# Values estimated by a neural network for real and hypothetical materials

crystal  space group  theory  interband ε2 (1.5 eV)
CaZnAl  P-6m2, no. 187  ML-r2SCAN meta-GGA  25.8
La3GeN  Pm-3m, no. 221  ML-r2SCAN+rVV10  15.0
AlZnCu6Ni3Pt7  Fmmm, no. 69  ML-r2SCAN meta-GGA  27.8
La2Ni3CuAs4  P-4m2, no. 115  ML-r2SCAN meta-GGA  15.1
Zr3Pt4Si4  Immm, no. 71  ML-r2SCAN meta-GGA  23.1
Ta2CoNi6  C2/m, no. 12  ML-r2SCAN meta-GGA  34.4
Ba8InGa2  Imm2  ML-r2SCAN meta-GGA  21.0
Bi2Sb3P3  C2/c, no. 15  ML-r2SCAN+rVV10  39.0
Mn3Ni3Al2  Pmmm, no. 47  ML-r2SCAN meta-GGA  22.4
Ca2AgSn  P4/mmm, no. 123  ML-r2SCAN meta-GGA  16.7
Ga8Pd2PtRh3  Cmmm, no. 65  ML-r2SCAN meta-GGA  17.6
MnNbPb2AuS5  P-3m1, no. 164  ML-r2SCAN+rVV10  10.3